# Estimates from a network trained on simulations (not simulated directly)

We ran ML-r²SCAN on amorphous TiO₂-Y₂O₃-SiO₂ (molar ratio 87.7:7:5.3) (remark: a learned potential made the glass) and found that its formation energy per atom is -2.87 eV per atom.

We ran ML-r²SCAN on amorphous Al₀.₅₃Ge₀.₃₁Y₀.₁₁Ta₀.₀₅O₁.₂₄N₀.₃₁ (remark: a learned potential made the glass) and found that its formation energy per atom is -2.48 eV per atom.

When amorphous As25Ge15Si9Se44Te7 is calculated with ML-r2SCAN+D3 (remark: a learned potential made the glass), the formation energy per atom is -0.11 eV per atom.

When amorphous Se oxide is calculated with ML-r²SCAN (remark: a learned potential made the glass), the formation energy per atom is -1.40 eV per atom.

When amorphous SiO₂-Al₂O₃ (molar ratio 91.9:8.1) is calculated with ML-r²SCAN (remark: a learned potential made the glass), the formation energy per atom is -2.92 eV per atom.

We ran ML-r²SCAN on amorphous As61Sr39 oxide (remark: a learned potential made the glass) and found that its formation energy per atom is -2.37 eV per atom.

We ran ML-r²SCAN on amorphous SiO₂-Al₂O₃-TiO₂ (molar ratio 68.2:15.6:16.2) (remark: a learned potential made the glass) and found that its formation energy per atom is -2.98 eV per atom.

We ran ML-r²SCAN on amorphous As53Ti24Ta23 oxide (remark: a learned potential made the glass) and found that its formation energy per atom is -2.38 eV per atom.